Learned estimates of DFT results for real and hypothetical materials (not simulated directly)

[ML-r2SCAN+rVV10] Nb₄Mo₁₀P₇Te₁₄ (space group P4̄m2): modulus of rigidity (G) = 35.2 GPa
[ML-HSE06 hybrid DFT] Y₅ZrTi₂As₁₀ (space group C2/m): predicted band gap = 0.00 eV
[ML-r2SCAN meta-GGA] non-crystalline Ge₂₇.₅Sc₁₁.₈O₃₆.₄N₂₄.₃ (remark: a learned potential made the glass): predicted bandgap with tail states = 2.81 eV
[an ML model of the study of a defect (r2SCAN, against HSE06's band edges)] Al₄SnO₈ (space group C2/m), gold interstitial (Auᵢ) (remark: further charges may be stable): defect formation energy for a midgap Fermi level, minimized over the allowed atomic chemical potentials = 2.69 eV
[ML-r2SCAN meta-GGA] A15 Nb₃Rh, Rh–Nb antisite pair, charge: 0: energy cost of swapping two nearby atoms = 1.27 eV
[ML-r2SCAN+rVV10 with HSE06 band edges] BeMoSeO6 (space group P21212), Se on Be's site, in the growth that favours it most (remark: further charges may be stable): energy of defect formation with the Fermi level at the gap centre = 1.38 eV
[ML-r2SCAN meta-GGA] NiRh₅Al₄ (space group P4/mmm), (1 1 1) facet: specific surface energy = 2.35 J/m²
[ML-r2SCAN+rVV10] LiCu₂TaS₄ (space group P4̄2m): hole mass = 1.24 m0